The following values are all machine-learning estimates of the named functional's results, rather than calculations or measurements. Some random noise has been added.

The predicted interfacial work of separation for the Sn(100)/ReB$_{2}$(11-20) (rhenium diboride type) interface after the addition of 13.4 atoms of N per square nanometre (remark: not checked against measurements), using ML-predicted r²SCAN, is about 0.74 J m⁻².
Modelling MgO(110) (rock salt type) coated with W(110), with an amount of Cl equivalent to 0.18 ML at the boundary (remark: this method failed a lab check: a work of adhesion's change between two substrates) with ML-predicted r2SCAN+rVV10, one finds that the relaxed work of separation is 0.66 J m⁻².
ML-predicted r²SCAN predicts the work of separation after relaxation for the Fe(110)/NaCl(110) (rock salt type) stack with an amount of F equivalent to 0.17 ML between the layers (remark: not checked against measurements) to be 0.4 J m⁻².
Entry for TaC(110) (rock salt type) covered first with H impurities at 1.1e15 cm⁻² and then with La(111) (remark: this method has passed no lab check, and failed one on pairs that react): ML-predicted r2SCAN+rVV10 work of adhesion (energy per area to part the interface into relaxed surfaces, leaving the impurity where the energy is lower) = 3.7 J m⁻².
For TiN(001) on HfO$_{2}$(100) (polar orthorhombic hafnia structure) with 8.7e14 S atoms per square centimetre between them (remark: this method failed a lab check: a work of adhesion's change between two substrates), the interfacial work of separation expected from ML-predicted r2SCAN+rVV10 is 0.5 J m⁻².
At the ML-predicted r²SCAN level, the interfacial work of separation (both surfaces relaxed, impurity retained by the one that binds it more strongly) for a layer of W(110) on a substrate of B-terminated W$_{2}$B(001) (CuAl2 type) with 14.6 atoms/nm² of Si sandwiched between them (remark: not checked against measurements) is about 2.50 J m⁻².
If ML-predicted r²SCAN is used for the TiN(001)/Ru-terminated RuSi(111) (caesium chloride type) boundary decorated with 6.8 atoms of Cr per square nanometre (remark: not checked against measurements), the resulting relaxed work of adhesion is 2.61 J m⁻².
The ML-predicted r²SCAN prediction for the relaxed interfacial work of separation of K(110) on TaN(110) (rock salt structure) with 4.1 Zr atoms per square nanometre where the two meet (remark: not checked against measurements) is 0.7 J m⁻².
